{"compound": "tellurium titanium tungsten oxide glass (Ti/(Te+Ti+W) = 0.39, W/(Te+Ti+W) = 0.1)", "method": "ML-r2SCAN+rVV10", "remark": "a learned potential made the glass", "⟨CN_cation⟩": 4.68}
{"compound": "Cd2 Hg2 P11 Re1 Si7", "space_group": "C2/m", "method": "ML-r2SCANh, of the electrons alone, at long wavelengths", "RI": 3.38}
{"compound": "intermetallic BaMoBiGa", "space_group": "R3m", "method": "ML-r2SCAN", "Fermi velocity v_F (rms) [×10⁵ m/s]": 3.23}
{"compound": "calcium ruthenium germanide Ca4RuGe", "space_group": "P2_1/m", "method": "ML-r2SCAN", "R at λ = 450 nm [%]": 47.8}
{"compound": "CaY2Nb2GeO11", "space_group": "Pnma", "system": "at 300 K", "method": "ML-r2SCAN", "phonon frequency at which cumulative κ_lat reaches 50% of the total [cm^-1]": 64.0}
{"compound": "BaCaZn2F8", "space_group": "I-4", "method": "ML-r2SCAN", "largest thin-film piezoelectric coefficient e_31,f [C m⁻²]": 0.37}
{"compound": "barium platinum oxide BaPtO3", "space_group": "Cmcm", "system": "at a temperature of 300 K", "method": "ML-r2SCAN", "volumetric specific heat at constant volume [MJ/(m³ K)]": 2.28}
{"compound": "B1 Ga1 Mg2 O10 W2", "space_group": "Cc", "method": "ML-r2SCAN+U", "universal anisotropy index A^U": 0.272}
{"compound": "Cmcm Ta3N5(110) on F-43m SiGe(110)", "method": "ML-r2SCAN+rVV10 with HSE06 band edges", "band offset CBM(film) − CBM(substrate) [eV]": -0.66}
{"compound": "zirconium copper arsenide ZrCu2As2", "space_group": "Pnma", "method": "ML-r2SCAN+rVV10", "ε′(633 nm)": 10.8}
{"compound": "intermetallic CaMg2Pd2Sn2", "space_group": "R-3m", "method": "ML-r2SCAN", "LSPR quality factor −ε′/ε″ (λ = 633 nm)": 1.03}
{"compound": "SrScF5", "space_group": "C2/c", "method": "ML-r2SCAN shifted to the HSE06 gap", "estimated onset–gap separation (E_onset − E_gap) [eV]": 0.143}